A machine-learned model estimated all of the following values to approximate the stated functional; they are not calculations or measurements. Some random noise has been added.

Within the ML-predicted r2SCAN+rVV10 approximation, the film-substrate work of separation (including relaxation, with the impurity remaining on the surface where it is more stable) for the In (101)-on-Ti5Si3 (10-10) interface carrying 9.7e14 atoms/cm² of B (remark: this method has passed no lab check, and failed one on pairs that react) takes the value 1.26 J/m^2.
With the ML-predicted HSE06 functional, the binding energy (positive if they attract) (between neutral defects) for B on Cu's site next to Bi on O's site in Cu2O (Pn-3m) works out to 1.38 eV.
Estimated segregation energy per atom (most stable interface position minus a position inside the semiconductor) for Sn on the Ge sublattice placed at the Y3Si5-on-Ge (111) interface (remark: an idealized interface) (ML-predicted r2SCAN): -0.26 eV.
For the segregation energy (best interface site versus semiconductor bulk, negative values favour pile-up) of Mo at an interstitial site at the interface of Sc3Si5 (AlB2 type with ordered vacancies) on SiGe (110) (remark: an idealized interface), ML-predicted r2SCAN yields -2.1 eV.
The entry for substitutional Be at the interface of Ir on Ge (001) (remark: an idealized interface) records the ML-predicted r2SCAN segregation energy (dopant energy at the best interface site minus that inside the semiconductor) as -1.0 eV.
For the interface between Sb (0001) and CoSi2 (110) containing 7.5 B atoms per square nanometre (remark: this method has passed no lab check, and failed one on pairs that react), ML-predicted r2SCAN+rVV10 gives the work of separation after relaxation as 0.9 J/m^2.
According to ML-predicted HSE06, the pair binding energy for neutral pair from neutral constituents (positive = bound) for Au on Si's site next to Ni on Ge's site in zinc-blende SiGe (F-43m, an ordered alloy) equals about 0.0 eV.
The ML-predicted HSE06 data give the binding energy (positive if they attract) (between neutral defects) for Li on Be's site next to Ti on Be's site in wurtzite BeO (P63mc) as 7.0 eV.
Going by ML-predicted r2SCAN, the solute segregation energy (energy with the dopant at its preferred interface site less that with it in the semiconductor) for Zn on a host lattice site at the interface of Si (111) with an overlayer of Cd (remark: an idealized interface) should be about -1.2 eV.
